Estimated by a model fitted to DFT

When C on O's site next to Nb on Si's site in alpha-quartz SiO2 in P3221 is calculated with ML-estimated HSE06, the binding energy (Fermi energy at the conduction band edge, positive if bound) is -0.28 eV. We ran estimated HSE06 on an interstitial Be atom paired with Ca substituting for Ti (Be(i)–Ca(Ti)) in anatase TiO2 (remark: shallow levels aren't counted) and found that its triple donor level (3+/2+) above Ev is 0.57 eV. We ran surrogate HSE06 on Li substituting for Al paired with Fe substituting for Al (Li(Al)–Fe(Al)) in α-Al2O3 (remark: shallow levels aren't counted) and found that its double acceptor level (−/2−) below Ec is 5.97 eV. When Sb interstitial migration in garnet Y3Al5O12 (q = -1) is calculated with estimated HSE06, the migration barrier is 0.69 eV. When Zn substituting for In paired with Ga substituting for O (Zn(In)–Ga(O)) in bixbyite In2O3 is calculated with ML-HSE06, the binding energy (Ga(O)••••• + Zn(In)′ → (Ga(O)–Zn(In))••••, positive if bound) is 3.29 eV. We ran ML-HSE06 on a C monovacancy paired with vanadium substituting for C in 4H-SiC in P63mc, #186 and found that its binding energy (vanadium(C)• + V(C)• → (vanadium(C)–V(C))••, positive if bound) is 1.16 eV. We ran surrogate HSE06 on As interstitial migration in β-Si3N4 (q = +3) and found that its migration barrier is 0.31 eV. When an interstitial Fe atom paired with N substituting for O (Fe(i)–N(O)) in m-HfO2 is calculated with ML-estimated HSE06 (remark: shallow levels aren't counted), the triple donor level (3+/2+) above Ev is 1.28 eV. We ran ML-estimated HSE06 on La substituting for In paired with F substituting for P (La(In)–F(P)) in zinc-blende InP (remark: shallow levels aren't counted) and found that its double donor level (2+/+) above Ev is 0.84 eV. When Re substituting for Ca paired with C substituting for F (Re(Ca)–C(F)) in fluorite CaF2 is calculated with ML-estimated HSE06, the binding energy (C(F)′′ + Re(Ca)′ → (C(F)–Re(Ca))′′′, positive if bound) is 1.07 eV. We ran estimated HSE06 on Cl substituting for N paired with C substituting for B (Cl(N)–C(B)) in h-BN in P63/mmc, #194 (remark: shallow levels aren't counted) and found that its transition level (+/−) above Ev is 4.58 eV. We ran estimated HSE06 on Ti substituting for Hf paired with Ta substituting for Zr (Ti(Hf)–Ta(Zr)) in monoclinic HfZrO4 in Pc, #7 (ordered alloy structure) and found that its binding energy (neutral defects, positive if bound) is 1.31 eV. We ran surrogate HSE06 on Sc on Sn's site next to a vacancy of Sn in rutile SnO2 in P42/mnm (remark: shallow levels aren't counted) and found that its acceptor level (0/−) above Ev is 1.51 eV. We ran ML-predicted HSE06 on Te migration by the interstitial mechanism in GaN in P63mc (wurtzite, charge +2) and found that its migration barrier is 1.31 eV. We ran estimated HSE06 on an interstitial Ni atom paired with Al substituting for Zr (Ni(i)–Al(Zr)) in monoclinic ZrO2 in P21/c, #14 and found that its binding energy (Al(Zr)′ + Ni(i)× → (Al(Zr)–Ni(i))′, positive if bound) is 0.82 eV. When Cr interstitial migration in orthorhombic YF3 (q = +2) is calculated with ML-predicted r2SCAN, the migration barrier is 1.65 eV. We ran ML-estimated HSE06 on substitutional Te paired with substitutional Ag (Te(Ge)–Ag(Ge)) in diamond-cubic Ge in Fd-3m, #227 and found that its binding energy (neutral defects, positive if bound) is 2.38 eV. We ran ML-estimated HSE06 on Zn substituting for Ga paired with Ge substituting for Ga (Zn(Ga)–Ge(Ga)) in β-Ga2O3 in C2/m, #12 and found that its binding energy (Ge(Ga)• + Zn(Ga)• → (Ge(Ga)–Zn(Ga))••, positive if bound) is -0.19 eV. We ran estimated HSE06 on interstitial F neighboring a Br substitutional on As in cubic GaAs and found that its binding energy (neutral defects, positive if bound) is 1.66 eV. We ran surrogate HSE06 on Na substituting for Si paired with Ag substituting for Hf (Na(Si)–Ag(Hf)) in zircon-type HfSiO4 and found that its binding energy (Ag(Hf)′ + Na(Si)× → (Ag(Hf)–Na(Si))′, positive if bound) is 1.67 eV. We ran ML-estimated HSE06 on B on Sc's site next to W on Sc's site in cubic Sc2O3 in Ia-3 and found that its binding energy (Fermi energy at mid-gap, positive if bound) is 0.76 eV. We ran surrogate HSE06 on an interstitial F atom paired with C substituting for O (F(i)–C(O)) in cubic Y2O3 in Ia-3, #206 (remark: shallow levels aren't counted) and found that its acceptor level (0/−) above Ev is 3.67 eV. We ran surrogate HSE06 on an interstitial vanadium atom paired with substitutional P in Si-I and found that its binding energy (P(Si)• + vanadium(i)× + e⁻ → (P(Si)–vanadium(i))×, positive if bound) is 0.51 eV. When an Al monovacancy paired with Fe substituting for Al (V(Al)–Fe(Al)) in wurtzite AlN in P63mc, #186 is calculated with ML-HSE06 (remark: shallow levels aren't counted), the donor level (+/0) above Ev is 0.93 eV.